Estimated by a model fitted to DFT

* oP10-CrB4(001) on a C15 ZrW2(111) substrate: surrogate r2SCAN+rVV10 work of separation 5.67 J/m²
* cubic LaB6(111) on an orthorhombic Ag2SeO4(001) substrate: surrogate r2SCAN+rVV10 (remark: this method failed a lab check: work of separation) work of separation 1.41 J/m²
* pyrite-type PdSb2(100) on a trigonal SnSe2(0001) substrate: surrogate r2SCAN+rVV10 (remark: this method failed a lab check: work of separation) work of separation 0.36 J/m²
* cubic LaTe(100) on a cubic ScSb(100) substrate: surrogate r2SCAN+rVV10 work of separation 0.9 J/m²
* cubic GaAs(110) on a fluorite-type RaF2(111) substrate: surrogate r2SCAN+rVV10 work of separation 0.71 J/m²
* P42/mnm MoO2(101) on Pm-3m HoRh(110): surrogate r2SCAN+rVV10 work of separation 2.94 J/m²
* trigonal SiTe2(0001) on a palmierite-type Ba3V2O8(0001) substrate: surrogate r2SCAN+rVV10 (remark: this method failed a lab check: work of separation) work of separation 0.29 J/m²
* tetragonal CoPt(101) on an orthorhombic BiF3(010) substrate: surrogate r2SCAN+rVV10 (remark: this method failed a lab check: work of separation) work of separation 0.54 J/m²